At the ML-r2SCAN, quasi-harmonic to first order level, YAuSnTe3 in Pnma shows a r²SCAN orientation-averaged coefficient of linear thermal expansion at room temperature of 18 ppm/K.

According to ML-r2SCAN, AlCuSnTe₃ in Cc has an estimated band-gap energy of 0.9 eV.

According to ML-r2SCAN, AlBe₂CuMgO₅ in R3m has an estimated band-gap energy of 2.6 eV.

According to ML-r2SCAN+rVV10, amorphous Hf94Te6 oxide (remark: a learned potential made the glass) has a Young's modulus E of 142 GPa.

According to ML-r2SCAN+rVV10, the hcp Tl (0001)/cubic CaS (100) interface (remark: this method failed a lab check) has an interface separation energy of 0.5 J m-2.

At the ML-PBE0 level, KAsO3 in R3m shows an enthalpy of formation of -1.4 eV atom⁻¹.

According to ML-r2SCAN+rVV10, P42/nmc ZrO2(001) on R-3m LaCuO2(01-12) (remark: this method failed a lab check) has an interface separation energy of 1.3 J m-2.

At the ML-r2SCAN level, amorphous SiO₂ with a crystalline MoTaN₂ overlayer (remark: a learned potential made the glass) shows an unrelaxed work of separation of 0.7 J m-2.

According to ML-HSE06 + spin-orbit coupling, Hg0.5625Mg0.4375Se0.1875Te0.8125/Cd0.75Mg0.25Te on CdTe(001) (remark: this method failed a lab check) has a valence band lineup (Hg₀.₅₆₂₅Mg₀.₄₃₇₅Se₀.₁₈₇₅Te₀.₈₁₂₅ measured from Cd₀.₇₅Mg₀.₂₅Te) of 0.1 eV.

At the ML-HSE06 level, a-Pd₇Ge₁₀As₂₃Te₆₀ (at.%) (remark: a learned potential made the glass) shows an estimated band gap excluding tail states of 1.4 eV.

According to ML-r2SCAN with HSE06 band edges, a Cl-on-O substitution in In₃O₄P in P6₃ (growth conditions most conducive to defect formation) (remark: further charges may be stable) has an energy of defect formation with the Fermi level at the gap centre of 1.9 eV.

At the ML-DD-RSH-CAM level, a N-on-O substitution in GdLi₄O₆Sb in C2 (remark: further charges may be stable) shows a (0/−) charge transition level above the VBM of 3.7 eV.